Estimated by a model fitted to DFT

The Au-Co pair (Au_Si–Coᵢ) in diamond cubic Si (No. 227) was studied in ML-predicted HSE06 (remark: shallow levels aren't counted), where its donor level (+/0) above Ev equals 0.3 eV.
Within surrogate HSE06, Cd on Ga's site next to Nb on Ga's site in wurtzite GaN (P63mc) is found to have a binding energy (Cd_Ga⁻ + Nb_Ga²⁺ → (Cd_Ga–Nb_Ga)⁺, positive if bound) of 1.13 eV.
Within surrogate HSE06, the S-Cu pair (S_Si–Cuᵢ) in 4H-SiC is found to have a binding energy (Fermi level in the middle of the gap, positive if bound) of 0.11 eV.
Within surrogate r2SCAN, diffusion of Al-site Fe via Al vacancies in Al2 O3 (No. 167) (corundum, -2 charge state) is found to have a migration barrier of 2.48 eV.
Within ML-predicted HSE06, the As-K pair (As_N–K_Al) in wurtzite AlN (No. 186) (remark: shallow levels aren't counted) is found to have a double donor level (2+/+) above Ev of 1.2 eV.
Ba on C's site next to Co on C's site in C (Fd-3m) was studied in ML-predicted HSE06, where its binding energy (Fermi level at the conduction band minimum, positive if bound) equals 0.41 eV.
Within estimated HSE06, N on O's site next to Na on Sc's site in cubic Sc2O3 (Ia-3) is found to have a binding energy (N_O⁴⁺ + Na_Sc⁻ → (N_O–Na_Sc)³⁺, positive if bound) of 2.65 eV.
Within surrogate HSE06, the Ag-Li pair (Ag_Zr–Li_Zr) in monoclinic ZrO₂ (remark: shallow levels aren't counted) is found to have a double acceptor level (−/2−) above Ev of 1.23 eV.